Formula; Symmetry; Case; Theory; Remark; Result
BaSi6/Si(111) Schottky junction, with Er segregated at the interface; -; -; ML-r2SCAN; -; energy per unit interface area -0.3 J/m2
monoclinic CaLa2HfO6; No. 14; -; ML-r2SCAN; without LO-TO splitting; highest Γ-point phonon frequency 664 cm⁻¹
Ca5Cd8In12Co5; Pbam; (130) surface; ML-r²SCAN+rVV10; -; surface energy per unit area 1.0 J/m2
C8H2I3NO4Pb; P31; -; ML-HSE06; -; estimated VBM–CBM gap 3.4 eV
silver containing dissolved magnesium at 450 kelvin; -; -; ML-r2SCAN; -; free energy of grain boundary segregation -0.2 eV
amorphous Ge71Ga18In11 oxide; -; -; ML-r²SCAN+rVV10; a learned potential made the glass; Young's modulus 62 GPa
rhombohedral NbRu3RhGa3; No. 166; -; ML-PBEsol; -; heat of formation -0.5 eV atom⁻¹
orthorhombic TlSrInO4; No. 53; -; ML-r2SCAN; -; hole effective mass 1.6 m0
rhombohedral Rb4CaBr6; No. 167; (0001) surface, from the bulk band edges; ML-r²SCAN+rVV10; -; ionization potential 6.2 eV
orthorhombic ordered BeTe0.75S0.25; No. 31; -; ML-HSE06+D3; -; estimated VBM–CBM gap 3.0 eV
hexagonal ThCo4B; No. 191; Co vacancy (V_Co) diffusion, path: the easiest; ML-r²SCAN on a learned potential's paths; -; activation energy for migration 1.4 eV
a-Se-As-S-Ge (26 at.% As, 24 at.% S and 23 at.% Ge, balance Se); -; -; an ML model of a learned potential; -; mass density (ρ) 3.8 g/cm³
a-Ge-Sb-Te (30 at.% Sb and 28 at.% Te, balance Ge); -; -; ML-r²SCAN+rVV10; a learned potential made the glass; mass density (ρ) 5.7 g/cm³
tetragonal Sr8Bi5I; No. 82; -; ML-r2SCAN; -; electron band mass 0.18 m0
Ag2In2TeS3; C2; -; ML-DD-r²SCANH with spin-orbit coupling; -; estimated VBM–CBM gap 1.4 eV
orthorhombic TiGe; No. 63; (010) surface; ML-r²SCAN+rVV10; -; work function 3.9 eV
Hf3Si2 on Ge(001); -; -; ML-r2SCAN; -; energy per unit interface area 0.8 J/m2
a-Te-As-Ga-In (20 at.% As, 12 at.% Ga and 5 at.% In, balance Te); -; -; ML-r²SCAN+rVV10; a learned potential made the glass; mass density (ρ) 5.4 g/cm³
monolayer MoSe2 on ZrN(100); -; -; ML-r²SCAN+rVV10 with HSE06 band edges; this method failed a lab check; n-SBH 0.3 eV
rhombohedral TlLaS2; No. 166; S self-interstitial (S_i), in the growth that favours it most; ML-r²SCAN+rVV10 with HSE06 band edges; further charges may be stable; formation energy for EF in the middle of the band gap 1.0 eV
monoclinic Li3Bi5(PO4)6; No. 15; -; ML-HSE06; -; estimated VBM–CBM gap 5.5 eV
tetragonal Li2TlAsS4; No. 121; (100) surface; ML-r²SCAN+rVV10; -; surface energy per unit area 0.3 J/m2
Pm-3m LaAlO3(110) on F-43m TiCoSb(110); -; -; ML-r²SCAN+rVV10 with HSE06 band edges; -; valence band offset Ev(LaAlO3) − Ev(TiCoSb) -3.4 eV
rhombohedral Sr2RhRuO6; No. 148; -; ML-r2SCAN; -; static dielectric constant ε0 36
orthorhombic magnesium orthostannate; No. 74; (101) surface; ML-r2SCAN; -; surface energy per unit area 1.5 J/m2
monoclinic Mg2P2Se6; No. 14; -; ML-r²SCAN and r²SCAN+rVV10; -; static dielectric constant ε0 9
monoclinic SbIrSc4; No. 14; (11-1) surface; ML-r2SCAN; -; work function 3.2 eV
amorphous Al71Si29 oxynitride with 47% N; -; -; ML-r²SCAN+rVV10; a learned potential made the glass; mass density (ρ) 3.0 g/cm³
rhombohedral ordered Hg0.5Cd0.5Br; No. 166; -; ML-r²SCAN+rVV10; -; estimated VBM–CBM gap 2.0 eV
tetragonal Mg3Zn3Te4S2; No. 132; -; ML-r²SCAN+rVV10; -; estimated VBM–CBM gap 1.8 eV
trigonal SnP3O9; No. 149; -; ML-r2SCAN; -; estimated VBM–CBM gap 3.7 eV
I41/amd Sn(101) on C2/m Ca3V2O8(100); -; -; ML-r²SCAN+rVV10; this method failed a lab check; interfacial work of separation 0.6 J/m2